Surrogate-model predictions

| Crystal | Functional | Remark | W_sep [J m⁻²] |
|---|---|---|---|
| Pt(111) on C(111) (diamond structure) | estimated r2SCAN+rVV10 | this method failed its lab check | 2.05 |
| P6/mmm NdGa2(10-11) on Pm-3m PrCd(100) | estimated r2SCAN+rVV10 | - | 2.29 |
| tantalum(110) on lead tungstate (101) (scheelite type) | estimated r2SCAN+rVV10 | this method failed a lab check: a work of adhesion's change between two substrates | 1.15 |
| Fm-3m scandium antimonide (100)/P-3m1 dititanium oxide (01-11) | estimated r2SCAN+rVV10 | - | 1.88 |